Approximate values from a learned model for real and hypothetical materials (not first-principles results)

We ran ML-r2SCAN on yttrium gold silicide (YAuSi) (P-6m2) and found that its plasma energy is 3.99 eV.

When Rb3HoB2O6 (P-3m1) is calculated with ML-r2SCAN, the effective hole mass is 2.17 m_e.

We ran an ML model of a dielectric-dependent hybrid + spin-orbit coupling on β-Al0.25Ga1.75O3/β-Al0.5In0.5GaO3 on β-Al0.5Ga1.5O3(010) (remark: this method failed a lab check) and found that its valence-band offset (β-Al0.25Ga1.75O3 minus β-Al0.5In0.5GaO3) is -0.23 eV.

When silver titanium sulfide (AgTiS2) (P6_3/mmc) is calculated with ML-r2SCAN, the estimated VBM–CBM gap is 0.00 eV.

We ran ML-r2SCAN on KZn4Sb3S12 (R3) (remark: without LO-TO splitting) and found that its highest phonon wavenumber at q = 0 (without LO–TO splitting) is 388 cm^-1.

We ran ML-r2SCAN on the Pd(Sb) alloy at 700 K and found that its Gibbs free energy of grain boundary segregation is -0.35 eV.

We ran ML-r²SCAN+rVV10 on calcium plutonium iodide (CaPuI6) (R-3) and found that its effective hole mass is 2.22 m_e.

When glassy 42.1Ta2O5·29.8Al2O3·24.6TiO2·3.5Bi2O3 is calculated with ML-r²SCAN+rVV10 (remark: a learned potential made the glass), the formation energy per atom (E_form) is -3.07 eV/atom.